Surrogate-model predictions

Crystal; Space group; Case; Functional; Migration barrier [eV]
aluminum oxide; C2/m; diffusion of the Ta_Al-v_Al complex, θ-phase, q = -1; ML-predicted HSE06 hybrid DFT; 2.74